Machine-learning estimates, not calculations

Within ML-r2SCAN+rVV10, the YIr2(111)/ZrB2(0001) interface is found to have a work of separation of 5.53 J/m².
Within ML-r2SCAN+rVV10, the Nd(0001)/YH2(111) interface is found to have a work of separation of 1.73 J/m².
the Hf5Al3N(10-10)/fcc Co(110) interface was studied in ML-r2SCAN+rVV10, where its work of separation equals 4.15 J/m².
Within ML-r2SCAN+rVV10, the interface between CuAu(101) and zinc blende-type SiC(110) (remark: this method failed its lab check) is found to have a work of separation of 2.51 J/m².